Estimated by a model fitted to DFT

- Ti-terminated Ti₃AlC₂ (0001) (312 MAX type) covered by CuZn (110): surrogate r²SCAN+rVV10 (remark: this method has passed no lab check, and failed one on pairs that react) ideal work of separation 3.8 J/m2
- tetragonal Nb₃B₂ (110) on a rhombohedral Ni₃S₂ (213̄1) substrate: surrogate r²SCAN+rVV10 ideal work of separation 3.74 J/m2
- hexagonal CoSn (0001) on an orthorhombic SrSn (010) substrate: surrogate r²SCAN+rVV10 ideal work of separation 1.51 J/m2
- Immm Rb2PtS2(001) on Pnma YAlO3(100): surrogate r²SCAN+rVV10 ideal work of separation 0.4 J/m2
- orthorhombic YGe (001) on a cubic TiIr₃ (100) substrate: surrogate r²SCAN+rVV10 ideal work of separation 3.77 J/m2
- hexagonal MgB₂ (101̄1) on a cubic AuZn (111) substrate: surrogate r²SCAN+rVV10 ideal work of separation 2.03 J/m2
- hexagonal NbSi₂ (101̄0) on a hexagonal BeO (112̄0) substrate: surrogate r²SCAN+rVV10 (remark: this method failed a lab check: work of separation) ideal work of separation 0.94 J/m2
- hexagonal Ni₃N (0001) on a rhombohedral CuRhO₂ (101̄4) substrate: surrogate r²SCAN+rVV10 (remark: this method failed a lab check: work of separation) ideal work of separation 2.78 J/m2
- cubic RhSi (100) on a hexagonal SrPd₅ (0001) substrate: surrogate r²SCAN+rVV10 ideal work of separation 3.43 J/m2
- tetragonal CrO₂ (101) on a cubic LaH₂ (111) substrate: surrogate r²SCAN+rVV10 ideal work of separation 3.35 J/m2
- orthorhombic LiB₃O₅ (100) on a cubic C (100) substrate: surrogate r²SCAN+rVV10 ideal work of separation 0.96 J/m2
- orthorhombic V₂B₃ (010) on a tetragonal AuBr (001) substrate: surrogate r²SCAN+rVV10 (remark: this method failed a lab check: work of separation) ideal work of separation 1.26 J/m2
- Pm-3m CuAu3(111) on Pnma Ni2Si(001): surrogate r²SCAN+rVV10 ideal work of separation 2.84 J/m2
- cubic LaMg₃ (110) on a hexagonal TaB₂ (101̄2) substrate: surrogate r²SCAN+rVV10 ideal work of separation 2.88 J/m2
- cubic HoMg (100) on a cubic ScAl₃ (100) substrate: surrogate r²SCAN+rVV10 ideal work of separation 2.49 J/m2
- hexagonal Sr₃GaN₃ (0001) on a hexagonal ZnS (0001)A substrate: surrogate r²SCAN+rVV10 ideal work of separation 1.04 J/m2
- hexagonal PdTe (101̄0) on a tetragonal InGaAs₂ (100) [zincblende (110)] substrate: surrogate r²SCAN+rVV10 (remark: this method failed a lab check: work of separation) ideal work of separation 1.04 J/m2
- V-terminated SrVO₃ (001) (cubic perovskite type) covered by CuZn (110): surrogate r²SCAN+rVV10 (remark: this method has passed no lab check, and failed one on pairs that react) ideal work of separation 1.12 J/m2
- orthorhombic LaYO₃ (100) on a rhombohedral KDyS₂ (101̄4) substrate: surrogate r²SCAN+rVV10 ideal work of separation 1.01 J/m2
- hexagonal Sr (101̄1) on a rhombohedral PdCoO₂ (011̄2) substrate: surrogate r²SCAN+rVV10 ideal work of separation 2.26 J/m2
- cubic V (100) on a tetragonal TaAs (001) substrate: surrogate r²SCAN+rVV10 ideal work of separation 4.79 J/m2
- cubic Cr (110) on a cubic Co₂MnGa (100) substrate: surrogate r²SCAN+rVV10 ideal work of separation 4.66 J/m2
- Pnma PtGe(011) on Fm-3m Ir(110): surrogate r²SCAN+rVV10 ideal work of separation 3.53 J/m2
- Ta-terminated TaN (0001) (tungsten carbide structure) covered by Ba (110): surrogate r²SCAN+rVV10 (remark: this method has passed no lab check, and failed one on pairs that react) ideal work of separation 2.17 J/m2
- cubic ThNiSn (110) on an orthorhombic BeO₂H₂ (001) substrate: surrogate r²SCAN+rVV10 ideal work of separation 0.76 J/m2
- orthorhombic ZrSi₂ (010) on a monoclinic Ta₂Se₃ (101̄) substrate: surrogate r²SCAN+rVV10 ideal work of separation 1.79 J/m2
- RuB₂ (210) (ruthenium diboride type) covered by Re (0001): surrogate r²SCAN+rVV10 (remark: this method has passed no lab check, and failed one on pairs that react) ideal work of separation 4.36 J/m2
- VC (001) (rock salt type) covered by Os (0001): surrogate r²SCAN+rVV10 (remark: this method has passed no lab check, and failed one on pairs that react) ideal work of separation 4.04 J/m2
- C2/c Ba2ZnO3(001) on I-42d CdGeAs2(100): surrogate r²SCAN+rVV10 ideal work of separation 1.13 J/m2
- cubic YH₂ (111) on a tetragonal Cr₅B₃ (112) substrate: surrogate r²SCAN+rVV10 ideal work of separation 2.74 J/m2
- R-3m Bi2Te3(0001) on R-3m YOF(01-12): surrogate r²SCAN+rVV10 ideal work of separation 0.27 J/m2
- cubic TmMg (100) on a tetragonal Na₂HgO₂ (001) substrate: surrogate r²SCAN+rVV10 (remark: this method failed a lab check: work of separation) ideal work of separation 1.96 J/m2